Properties predicted by machine learning (not first-principles results).

ML-DFT-r2SCAN gives Si2NiPd2Rh in R-3m, no. 166 (remark: probably metallic, and in good metals electrons carry most of the heat) an amorphous limit of the lattice thermal conductivity of 1.10 W/(m·K).
ML-r²SCAN+rVV10 gives potassium terbium selenide (KTbSe2) in P63/mmc, no. 194 an amorphous limit of the lattice thermal conductivity of 0.494 W/(m·K).
ML-DFT-r2SCAN gives LaNi2Al2 in P4/nmm (remark: probably metallic, and in good metals electrons carry most of the heat) an amorphous limit of the lattice thermal conductivity of 0.678 W/(m·K).
ML-DFT-r2SCAN predicts that zinc pyroarsenate in C2/c, no. 15 has an amorphous limit of the lattice thermal conductivity of 1.16 W/(m·K).
ML-DFT-r2SCAN gives silver bismuth plutonium sulfide (AgBiPuS4) in Imma, no. 74 an amorphous limit of the lattice thermal conductivity of 0.443 W/(m·K).
ML-DFT-r2SCAN gives SbSc2O2 in I4/mmm, no. 139 (remark: probably metallic, and in good metals electrons carry most of the heat) an amorphous limit of the lattice thermal conductivity of 0.92 W/(m·K).
ML-DFT-r2SCAN gives barium hexafluoropalladate(IV) in R-3, no. 148 an amorphous limit of the lattice thermal conductivity of 0.761 W/(m·K).
ML-r²SCAN+rVV10 gives Sr6Cd5Sb10Pd8 in Imm2, no. 44 (remark: probably metallic, and in good metals electrons carry most of the heat) an amorphous limit of the lattice thermal conductivity of 0.487 W/(m·K).
ML-r²SCAN+rVV10 predicts that barium monoselenide in R3m, no. 160 has an amorphous limit of the lattice thermal conductivity of 0.381 W/(m·K).
ML-DFT-r2SCAN gives barium aluminum germanide (Ba4AlGe3) in Pmm2, no. 25 (remark: probably metallic, and in good metals electrons carry most of the heat) an amorphous limit of the lattice thermal conductivity of 0.383 W/(m·K).
ML-DFT-r2SCAN predicts that SrBr2O4 in I41/a, no. 88 has an amorphous limit of the lattice thermal conductivity of 0.685 W/(m·K).
ML-DFT-r2SCAN predicts that PrTh3Mn3Co3SiRu in P4/nmm, no. 129 (remark: probably metallic, and in good metals electrons carry most of the heat) has an amorphous limit of the lattice thermal conductivity of 0.658 W/(m·K).
ML-DFT-r2SCAN gives ytterbium palladium bismuth antimonide (Yb3Pd6Bi2Sb) in Cmme, no. 67 (remark: probably metallic, and in good metals electrons carry most of the heat) an amorphous limit of the lattice thermal conductivity of 0.485 W/(m·K).
ML-DFT-r2SCAN gives the Co-Pt compound CoPt7 in Fm-3m, no. 225 (remark: probably metallic, and in good metals electrons carry most of the heat) an amorphous limit of the lattice thermal conductivity of 0.766 W/(m·K).
ML-DFT-r2SCAN gives SrZrZn14Pd2W2 in P4mm, no. 99 (remark: probably metallic, and in good metals electrons carry most of the heat) an amorphous limit of the lattice thermal conductivity of 0.820 W/(m·K).
ML-r²SCAN+rVV10 predicts that C24H16F2Cu2Sr2O2 in P-1, no. 2 has an amorphous limit of the lattice thermal conductivity of 0.89 W/(m·K).
ML-DFT-r2SCAN gives the Y-Ta-Fe compound Y4TaFe12 in Im-3m, no. 229 (remark: probably metallic, and in good metals electrons carry most of the heat) an amorphous limit of the lattice thermal conductivity of 0.86 W/(m·K).
ML-DFT-r2SCAN predicts that tantalum cobalt boride (TaCo10B3) in Fm-3m, no. 225 (remark: probably metallic, and in good metals electrons carry most of the heat) has an amorphous limit of the lattice thermal conductivity of 1.56 W/(m·K).
ML-DFT-r2SCAN predicts that La3Mg3AlScZn in P-6, no. 174 (remark: probably metallic, and in good metals electrons carry most of the heat) has an amorphous limit of the lattice thermal conductivity of 0.539 W/(m·K).
ML-DFT-r2SCAN gives Ru3Si in Cmmm (remark: probably metallic, and in good metals electrons carry most of the heat) an amorphous limit of the lattice thermal conductivity of 1.48 W/(m·K).
ML-DFT-r2SCAN gives the V-Ru-Mo compound V4RuMo5 in I4/mmm, no. 139 (remark: probably metallic, and in good metals electrons carry most of the heat) an amorphous limit of the lattice thermal conductivity of 1.24 W/(m·K).
ML-DFT-r2SCAN gives the In-Ga-Au compound InGaAu in Pnma, no. 62 (remark: probably metallic, and in good metals electrons carry most of the heat) an amorphous limit of the lattice thermal conductivity of 0.456 W/(m·K).
ML-r²SCAN+U predicts that lutetium gallium vanadium oxide (Lu2GaVO6) in P1, no. 1 has an amorphous limit of the lattice thermal conductivity of 1.33 W/(m·K).
ML-DFT-r2SCAN predicts that Y2Mo2Ge2N in Cm, no. 8 (remark: probably metallic, and in good metals electrons carry most of the heat) has an amorphous limit of the lattice thermal conductivity of 0.98 W/(m·K).